ML-r2SCAN+rVV10 gives C20H36NiS8 [P-1, No. 2] (300 K) a κ_L (isotopically pure) of 1.4 W/m-K.
ML-r2SCAN+rVV10 predicts that AgCs3S2 [Ibam, No. 72] has a direction-averaged phonon thermal conductivity of the isotopically pure crystal at 300 K from the Boltzmann transport equation with r2SCAN of 0.6 W/m-K.
ML-r2SCAN+rVV10 predicts that Bi2Ba5Te2Se6 [P-3m1, No. 164] has a direction-averaged phonon thermal conductivity of the isotopically pure crystal at 300 K from the Boltzmann transport equation with r2SCAN of 1.6 W/m-K.
ML-DFT-r2SCAN gives Er2RbCsO4 [P-1, No. 2] a direction-averaged phonon thermal conductivity of the isotopically pure crystal at 300 K from the Boltzmann transport equation with r2SCAN of 4 W/m-K.
ML-DFT-r2SCAN predicts that Pd6YKSe8 [Pm-3, No. 200] (300 K) has a κ_L (isotopically pure) of 1.4 W/m-K.
ML-DFT-r2SCAN predicts that Na3Hf3VP2O15 [P-1] (at 300 K) has a κ_L (isotopically pure) of 1.3 W/m-K.
ML-DFT-r2SCAN predicts that RbBaHfTaO6 [Cmcm] (at 300 K) has a κ_L (isotopically pure) of 6 W/m-K.
ML-DFT-r2SCAN gives TaTiBaRbO6 [P63/mmc, No. 194] (temperature: 300) a direction-averaged phonon thermal conductivity of the isotopically pure crystal at 300 K from the Boltzmann transport equation with r2SCAN of 4 W/m-K.
ML-r2SCAN+U gives ScCr6MoO14 [P212121] (at 300 K) a κ_L (isotopically pure) of 9 W/m-K.
ML-DFT-r2SCAN predicts that BiSm3Te6 [Cmc21, No. 36] has a direction-averaged phonon thermal conductivity of the isotopically pure crystal at 300 K from the Boltzmann transport equation with r2SCAN of 0.9 W/m-K.
ML-r2SCAN+rVV10 predicts that scheelite-type Mo2BiNaO8 [I-4, No. 82] (300 K) has a κ_L (isotopically pure) of 1.4 W/m-K.
ML-r2SCAN+rVV10 gives CuSr2O2Br [R-3m, No. 166] (300 K) a κ_L (isotopically pure) of 6 W/m-K.
ML-r2SCAN+rVV10 predicts that Ba2Hf2SnTeS6 [Pmc21] has a direction-averaged phonon thermal conductivity of the isotopically pure crystal at 300 K from the Boltzmann transport equation with r2SCAN of 1.1 W/m-K.
ML-DFT-r2SCAN predicts that K2GeO3 [Pnma] (at 300 K) has a κ_L (isotopically pure) of 1.5 W/m-K.
ML-DFT-r2SCAN gives Th3N4 [R-3m] a direction-averaged phonon thermal conductivity of the isotopically pure crystal at 300 K from the Boltzmann transport equation with r2SCAN of 5 W/m-K.
ML-r2SCAN+U predicts that WCsF4 [P4/nmm, No. 129] (300 K) has a κ_L (isotopically pure) of 1.0 W/m-K.
ML-DFT-r2SCAN gives AlMgAgSe3 [Cc, No. 9] (temperature: 300) a direction-averaged phonon thermal conductivity of the isotopically pure crystal at 300 K from the Boltzmann transport equation with r2SCAN of 1.4 W/m-K.
ML-r2SCAN+rVV10 predicts that SrBr2 [Pnma, No. 62] (300 K) has a κ_L (isotopically pure) of 1.0 W/m-K.
ML-DFT-r2SCAN gives Bi9Ag3Cu6V2O26 [P-4, No. 81] (300 K) a κ_L (isotopically pure) of 1.0 W/m-K.
ML-DFT-r2SCAN gives PbInBiTe4 [I-4, No. 82] a direction-averaged phonon thermal conductivity of the isotopically pure crystal at 300 K from the Boltzmann transport equation with r2SCAN of 0.6 W/m-K.
ML-r2SCAN+rVV10 predicts that Mo2NaK3Se8 [C2/m, No. 12] (temperature: 300) has a direction-averaged phonon thermal conductivity of the isotopically pure crystal at 300 K from the Boltzmann transport equation with r2SCAN of 0.4 W/m-K.
ML-r2SCAN+U+rVV10 gives Ga2CuO4 [Pmma, No. 51] (300 K) a κ_L (isotopically pure) of 16 W/m-K.
ML-DFT-r2SCAN predicts that Pd(SO3)2 [P21/c] (at 300 K) has a κ_L (isotopically pure) of 6 W/m-K.
ML-r2SCAN+rVV10 gives La4N2O3 [Pc, No. 7] (300 K) a κ_L (isotopically pure) of 4 W/m-K.
ML-DFT-r2SCAN predicts that AuAgBe4O6 [Cmcm, No. 63] (300 K) has a κ_L (isotopically pure) of 29 W/m-K.
ML-DFT-r2SCAN predicts that CdMgTeSe [P21, No. 4] (temperature: 300) has a direction-averaged phonon thermal conductivity of the isotopically pure crystal at 300 K from the Boltzmann transport equation with r2SCAN of 4 W/m-K.
ML-DFT-r2SCAN gives VLaO4 [I41/amd, No. 141] a direction-averaged phonon thermal conductivity of the isotopically pure crystal at 300 K from the Boltzmann transport equation with r2SCAN of 8 W/m-K.
ML-r2SCAN+rVV10 predicts that CdSr2Br6 [P21/c, No. 14] (300 K) has a κ_L (isotopically pure) of 0.6 W/m-K.
ML-DFT-r2SCAN predicts that HgCu2SiTe2S2 [C2, No. 5] (300 K) has a κ_L (isotopically pure) of 1.3 W/m-K.
ML-DFT-r2SCAN gives Mn2CrIO7 [Pc] a direction-averaged phonon thermal conductivity of the isotopically pure crystal at 300 K from the Boltzmann transport equation with r2SCAN of 7 W/m-K.
ML-DFT-r2SCAN gives Sr2ZnO3 [I-4m2, No. 119] (temperature: 300) a direction-averaged phonon thermal conductivity of the isotopically pure crystal at 300 K from the Boltzmann transport equation with r2SCAN of 5 W/m-K.
ML-r2SCAN+U predicts that Zn2MnNbO6 [I4/mmm] (at 300 K) has a κ_L (isotopically pure) of 4 W/m-K.